Compound & Symmetry & Case & Functional & Remark & Result \\
\hline
Si–Si0.1875Ge0.75Sn0.0625 heterointerface, (110) orientation, at the in-plane lattice constant of Si & - & - & ML-HSE06 + spin-orbit coupling & this method failed a lab check & conduction band offset of Si0.1875Ge0.75Sn0.0625 with respect to Si -0.02 eV \\
CoPt (001) deposited on AlN (11-20), lattice match 2 & - & - & ML-r²SCAN+rVV10 with HSE06 band edges & this method failed a lab check & electron Schottky barrier 2.96 eV \\
PbCl2 (001)/cubic La2O3 (110) heterostructure & - & - & ML-r²SCAN+rVV10 with HSE06 band edges & - & valence band offset of PbCl2 with respect to La2O3 -0.34 eV \\
FeNi3 (110) on a Rb2PtS2 (001) substrate & - & - & ML-r²SCAN+rVV10 & this method failed a lab check & work of separation W_sep 0.83 J/m2 \\
melt-quenched amorphous Co69P31 & - & - & ML-r²SCAN & a learned potential made the glass; the modulus is about 15% above a fully relaxed glass's & E 178 GPa \\
glassy Y2O3–SiO2 (37 mol% Y2O3, 63 mol% SiO2) & - & - & an ML model of a learned potential & - & mass density (ρ) 4.00 g/cm^3 \\
ω-Hf & - & single chromium impurity atom & ML-r²SCAN & - & solution energy relative to the elemental solute 0.85 eV \\
Hg6EuP4Br6 & Pa-3 & - & ML-r²SCAN+rVV10, averaged at 300 K & - & average effective mass of holes 14.8 m₀ \\
interface between amorphous Sn0.9Hf0.1O2 and 1L-WSe2 & - & - & ML-r²SCAN with hybrid band edges & a learned potential made the glass; this method failed a lab check & conduction band discontinuity (Sn0.9Hf0.1O2 relative to WSe2) -1.80 eV \\
Cu2GeTe3 (121) deposited on LaSb5O12 (10-11) & - & - & ML-r²SCAN+rVV10 with HSE06 band edges & this method failed a lab check & electron Schottky barrier 1.80 eV \\
β-Ga2O3–β-AlGaO3 heterointerface, (001) orientation, at the in-plane lattice constant of β-Al1.25In0.5Ga0.25O3 & - & - & an ML model of a dielectric-dependent hybrid + spin-orbit coupling & this method failed a lab check & valence band offset of β-Ga2O3 with respect to β-AlGaO3 0.10 eV \\
CaGa2SiO6 & P4_2/nmc & - & ML-r²SCAN & - & ΔE_f -2.63 eV/atom \\
MgRh7(331) slab & Fm-3m & - & ML-r²SCAN & - & specific surface energy 2.31 J/m2 \\
Zr2Tl5Pd3F30 & P4/mbm & - & ML-HSE06 & - & estimated band gap E_g 0.52 eV \\
a-SiO2/(Po,Lu)O_x/a-HfO2 (Po:Lu = 75:25 in the interlayer) & - & - & ML-r²SCAN & a learned potential made the glass; this method failed a lab check; the HfO2 is largely crystalline & ΔV_th -0.772 V \\
La(HCO2)3 & R3m & - & ML-GW (G₀W₀@r²SCAN) & - & estimated band gap E_g 7.71 eV \\
Ba3Ga3SbSi2O14(10-10) slab & P321 & - & ML-r²SCAN & - & IP 5.69 eV \\
MgS/In0.125Ga0.875Sb on MgS0.5Se0.5(110) & - & - & ML-HSE06 + spin-orbit coupling & this method failed a lab check & valence band offset of MgS with respect to In0.125Ga0.875Sb -2.49 eV \\
Nd3BiO3(10-2) slab & C2/m & from the bulk band edges & ML-HSE06 & 4f levels left out & IP 3.10 eV \\
glassy Se60Ge21P19 & - & - & ML-r²SCAN+rVV10 & a learned potential made the glass & mass density (ρ) 3.90 g/cm^3 \\
AlAs0.4375P0.0625Sb0.5–In0.6875Ga0.3125As0.5P0.5 heterointerface, (001) orientation, at the in-plane lattice constant of InP & - & - & ML-HSE06 + spin-orbit coupling & this method failed a lab check & valence band offset of AlAs0.4375P0.0625Sb0.5 with respect to In0.6875Ga0.3125As0.5P0.5 0.13 eV \\
Pd14RuTe & Amm2 & - & ML-r²SCAN & - & electron-phonon resistivity at 300 K 52 μΩ cm \\
KNiAtO6 & P312 & - & ML-r²SCAN & without LO-TO splitting & highest phonon wavenumber at q = 0 (without LO–TO splitting) 670 1/cm \\
Mn2RuSi & Fm-3m & - & ML-r²SCAN, quasi-harmonic to first order & - & r2SCAN-calculated average linear thermal expansivity at T = 300 K 11.8 ppm/°C \\